A machine-learned model estimated all of the following values to approximate the stated functional; they are not calculations or measurements. Some random noise has been added.

In the ML-estimated HSE06 description of Pd at a site normally held by Ge immediately neighbouring a single Cr interstitial in SiGe, ordered as zinc blende (the real alloy is random), the complex binding energy (sum of the two neutral formation energies minus that of the neutral pair) is 2.2 eV.
For the total neutral-cluster binding energy for a vacant site bordered by one C and one In in substitutional positions in Ge, the ML-estimated HSE06 value is 1.2 eV.
Density functional theory with ML-estimated HSE06 puts the neutral complex binding energy for the first-neighbour pair formed by substitutional Be on the Ge site and a single F atom replacing Si in SiGe, ordered as zinc blende (the real alloy is random) at 2.1 eV.
If ML-estimated HSE06 is used for Cu at an interstitial site added to a vacant site bordered by four Zn in substitutional positions in Si, the resulting capture energy (drop in energy on adding one neutral interstitial to the neutral cluster) is 2.1 eV.
This section concerns SiGe (F-43m) with a single Cu atom replacing Si sitting right next to Ba on the Si sublattice, whose pair stabilization energy (energy saved by combining two neutral defects into a neutral complex) in ML-estimated HSE06 is about 1.3 eV.
For interstitial Co in the first coordination shell of an extra Cu atom between lattice sites in Si, we find the ML-estimated HSE06 pair binding energy (neutral charge states, negative if unbound) to be 1.0 eV.
For the As4V complex in Ge with interstitial W attached, the trap binding energy (last interstitial only, all species neutral, positive if trapped) at the ML-estimated HSE06 level of theory is 1.8 eV.
Entry for a pair of adjacent defects in Si comprising substitutional Zn on the Si site and a substitutional Ta atom: ML-estimated HSE06 pair binding energy (neutral charge states, negative if unbound) = 1.6 eV.
If ML-estimated HSE06 is used for one S atom in an interstitial position paired with Co occupying one Si site at nearest-neighbour distance in SiGe, ordered as zinc blende (the real alloy is random), the resulting binding energy (neutral pair relative to its separate neutral parts, positive if bound) is 0.68 eV.
If you need the binding energy (neutral pair relative to its separate neutral parts, positive if bound) for Si (Fd-3m) containing an extra Ta atom between lattice sites and substitutional Te as nearest neighbours, ML-estimated HSE06 gives about 0.7 eV.
In this work, the complex binding energy (sum of the two neutral formation energies minus that of the neutral pair) for germanium containing a single Na interstitial and In on the Ge sublattice as nearest neighbours at the ML-estimated HSE06 level is 1.14 eV.
Using ML-estimated HSE06, we find that the interstitial binding energy (relative to the existing neutral cluster and a distant neutral interstitial, positive if bound) for a vacant site bordered by four Te in substitutional positions in silicon with a single Cr interstitial attached is 0.4 eV.
Next is the first-neighbour pair formed by Ca at a site normally held by Si and S on the Si sublattice in SiGe (F-43m), where ML-estimated HSE06 puts the defect binding energy (pair and separate parts all uncharged, positive means bound) at 1.4 eV.
